Throughout this document, values are a machine-learned model's estimates of what the named functional would produce, not calculations or measurements. Some random noise has been added.

Result for Au at an interstitial site at the interface between HfGa3 (relaxed from COD 1522705) and Si(110) (remark: an idealized interface), surrogate r²SCAN level, interface segregation energy (lowest-energy interface site minus semiconductor bulk site): -2.8 eV.
Note on the B–vacancy complex (B_i–V_Ga) in gallium antimonide (GaSb): pairing energy for neutral defects (> 0 is attractive) with surrogate HSE is 3.8 eV.
For the complex formed by an interstitial Mn atom and an interstitial F atom in zinc-blende CSi, we find the surrogate HSE E_bind (neutral pair from neutral constituents, energy cost of separating the pair) to be 2.3 eV.
For the complex formed when interstitial Cu joins the Zn3V complex in diamond cubic Si (Fd-3m), surrogate HSE gives the neutral-interstitial binding energy as about 2.1 eV.
In this work, the energy of segregation (dopant at the optimal interface site minus dopant in the semiconductor) for the S-on-Si substitution located at the Si(110)/Yb boundary (remark: an idealized interface) at the surrogate r²SCAN level is -2.80 eV.
Density functional theory with surrogate r²SCAN puts the interfacial segregation energy for an interface between NiGe and SiGe(110) containing substitutional P on the Si site (remark: an idealized interface) at about -1.0 eV.
For the pairing energy (> 0 is attractive) for neutral defects for the Br(C)-W(C) complex in cubic diamond (carbon), the surrogate HSE value is 5.3 eV.
According to surrogate r²SCAN, the relaxed work of separation for rhombohedral oxyfluoride-type YOF(0001) covered first with 8.1 B atoms per square nanometre and then with Al3Sc(111) (remark: not checked against measurements) equals 0.3 J m⁻².
In this work, the relaxed work of separation (impurity left on the energetically preferred surface) for an interface holding C at a dose of 9.0e14 cm^-2 between Na(110) and ruthenium diboride-type OsB2(110) (remark: not checked against measurements) at the surrogate r²SCAN level is 0.8 J m⁻².
The surrogate HSE functional places the binding energy (positive if they attract) (between neutral defects) for lithium in an interstitial position paired with manganese in an interstitial position in zinc-blende Si0.5Ge0.5 (atomically ordered alloy) at 1.1 eV.
